Estimates, from a fitted model

# ML-estimated a-axis lattice constant [Å]; ML-estimated average volume per atom [Å³]
K3YAs2O8 [P-3] = 6.13, 15.95
NaPrTe4 [P4/nbm] = 7.2, 32.3
CeCuP2 [P4/nmm] = 4.02, 18.36
Ta0.0825Al0.22Fe0.45Cu0.2475 [P63/mmc] = 6.29, 12.80
Pr3Te(FO2)3 [P63/m] = 8.2, 14.23
ZnAgF4 [I4/mcm] = 5.44, 12.58
Hf0.8Ce0.2Ru4As12 [Im-3] = 8.5, 17.77
SmBiAu [P-62m] = 6.28, 25.7
PdSbS2F [P4/nmm] = 4.97, 19.82
Co2W3N [P4132] = 6.8, 12.20
CuAuF6 [R-3] = 5.15, 13.44
CsZrF4 [P4/nmm] = 6.21, 18.07
CeTi2Pd [Fm-3m] = 6.8, 20.2
CaCuSbF [P4/nmm] = 4.06, 18.66
CaIn2ZnS5 [I4/mcm] = 7.6, 22.2
Ti0.2Hf0.8B2 [P6/mmm] = 3.18, 9.62